- Ag2HgSiO4 (space group Pmn21): ML-r2SCAN meta-GGA cohesion energy 4.01 eV per atom
- ordered CdTe$_{0.5}$S$_{0.5}$ (space group P3m1, trigonal): ML-r2SCAN+rVV10 and r2SCAN highest transverse thin-film piezoelectric coefficient e$_{31}$,f 0.326 C/m2
- NaLiAs$_2$Mo$_2$O$_{12}$ (space group P1, triclinic): ML-DD-r2SCANH with spin-orbit coupling smallest vertical gap relative to the band gap E$_g$, both from DD-r2SCANH 0.046 eV
- V3CrMo2I4O21 (space group P1): ML-r2SCAN+U and HSE06 birefringence 0.178
- P-3m1 Ag2F(01-11) on P63mc AlN(11-20): ML-r2SCAN+rVV10 with HSE06 band edges (remark: this method failed a lab check) E$_F$ − E$_v$ at the interface 1.88 eV
- Sr3InGa3SnTe3Se9 (space group P-1), at 300 K: ML-r2SCAN meta-GGA coherence contribution to lattice thermal conductivity in percent 25.1
- Sc$_2$CoAuSi$_2$ (space group P2$_1$/m, monoclinic): ML-r2SCAN meta-GGA energy gain of the FM state over the most stable alternative spin configuration -4 meV per magnetic atom
- Mg$_{14}$PbMnO$_{16}$ (space group Pmmm, orthorhombic): ML-r2SCAN+U shifted to the HSE06 gap n(0) 1.86